Surrogate-model predictions

Compound  Method  Remark  Work of separation W$_{sep}$ [J m-2]
PtCoO$_2$(0001)/Ta$_2$Si(112) stack  ML-r2SCAN+rVV10  -  6.6
RhSi(110)/YPo(100) stack  ML-r2SCAN+rVV10  -  2.1
RuAl$_2$(111)/AlGaAs$_2$(100) [zincblende (110)] stack  ML-r2SCAN+rVV10  -  1.6
ZrTe(10-10)/LaSeF(10-14) stack  ML-r2SCAN+rVV10  this method failed a lab check: work of separation  0.4
Bi$_2$O$_2$Te(101)/TiO$_2$(110) (P4$_2$/mnm) stack  ML-r2SCAN+rVV10  -  0.5
TaNi$_3$(100)/TaN(10-10) (P-6m2) stack  ML-r2SCAN+rVV10  -  3.1
Nb$_5$Si$_3$(100)/Ni$_3$Si(100) stack  ML-r2SCAN+rVV10  -  5
Ta$_2$Si(101) (CuAl2 structure)–CuZn(110) interface  ML-r2SCAN+rVV10  this method has passed no lab check, and failed one on pairs that react  3.5
Ta$_2$Si(112)/NiSi(001) stack  ML-r2SCAN+rVV10  -  4.5
Pa-3 PdAs2(110) on Fm-3m ThSe(100)  ML-r2SCAN+rVV10  -  1.9
Pm-3m ScRh3(110) on Im-3m W(110)  ML-r2SCAN+rVV10  -  5.4
I41md NbP(103) on Cmcm CaTi2O4(001)  ML-r2SCAN+rVV10  -  1.6